Rough figures, taken from calculations and perturbed at random

We ran approximate HSE06 on substitutional Ga on the In site in the first coordination shell of a single In vacancy in bixbyite In2O3 (space group Ia-3) (remark: Ga_In–v_In(+2) can rearrange into a lower defect; the host may rearrange around Ga_In–v_In(+2); v_In(+2) can rearrange into a lower defect; the host may rearrange around v_In(+2)) and found that its binding energy when E_F lies at the host's own trapped hole's level is 0.53 eV.
When Ru interstitial carrying total charge +2 in GeO2 (space group P3121) (α-quartz, unpaired electrons: 2) is calculated with approximate r2SCAN (remark: If the spin changes on the way, to 4 unpaired electrons, the barrier in r2SCAN could be as low as 0.44 eV; If the spin changes on the way, to 4 unpaired electrons, the barrier in HSE06 could be as low as 0.42 eV), the energy barrier for diffusion (excluding formation) (along [0 0 1]) is 0.74 eV.
When He(i)(0) in rhombohedral YOF is calculated with approximate r2SCAN, the activation energy for migration (within the (0 0 1) plane) is 1.97 eV.
When the O_N-H_i pair in beta-Si3N4 is calculated with approximate HSE06 (remark: the host may rearrange around O_N–H_i(0)), the +2/0 charge-state transition energy above the VBM is 1.74 eV.
When a nearest-neighbor pair of the O vacancy and P at a Si site in zircon, ZrSiO4 is calculated with approximate HSE06, the binding energy (positive if they attract) (P_Si(+1) + v_O(0) → P_Si–v_O(+1)) is 1.47 eV.
When Ni on interstitial sites carrying total charge +1 in Cu2O (cuprite, unpaired electrons: 1) is calculated with approximate HSE06, the rate-limiting migration barrier (in all three dimensions) is 0.36 eV.
When F on O's site next to Mg on Hf's site in Hf0.5Zr0.5O2 in hafnia's polar orthorhombic form, with Hf and Zr in alternate (001) planes is calculated with approximate HSE06 (remark: the host may rearrange around Mg_Hf(0)), the neutral binding energy is 5.12 eV.
We ran approximate HSE06 on a nearest-neighbor pair of a F atom occupying an O site and B on the Mg site in periclase (MgO) (remark: B_Mg–F_O can rearrange into a lower defect) and found that its binding energy of the complex formed via B_Mg(0) + F_O(+1) → B_Mg–F_O(+1) is 0.75 eV.
When the nearest-neighbour configuration of the Si-on-As substitution and C occupying one As site in cubic BAs is calculated with approximate HSE06, the binding energy in the neutral charge state is -0.69 eV.
We ran approximate HSE06 on the Hf_La-V_O pair in hexagonal La2O3 and found that its binding energy (positive if they attract) (Hf_La(+1) + v_O(+2) → Hf_La–v_O(+3)) is 0.57 eV.
When mobile interstitial Co in charge state +3 in α-Al2O3 is calculated with approximate r2SCAN (remark: At the highest saddle the closed shell isn't the lowest electronic state; If the spin changes on the way, to 4 unpaired electrons, the barrier in r2SCAN in the smaller cell could be as low as 4.15 eV; If the spin changes on the way, to 2 unpaired electrons, the barrier in r2SCAN could be as low as 3.87 eV; If the spin changes on the way, to 2 unpaired electrons, the barrier in HSE06 could be as low as 3.60 eV), the energy barrier for diffusion (excluding formation) (along [0 0 1]) is 4.54 eV.
When Ni interstitial, q = +2 in SrTiO3 (tetragonal) is calculated with approximate r2SCAN (remark: At the highest saddle the closed shell isn't the lowest electronic state; If the spin changes on the way, to 2 unpaired electrons, the barrier in r2SCAN could be as low as 1.77 eV; If the spin changes on the way, to 2 unpaired electrons, the barrier in HSE06 could be as low as 1.78 eV), the migration barrier (in all three dimensions) is 3.11 eV.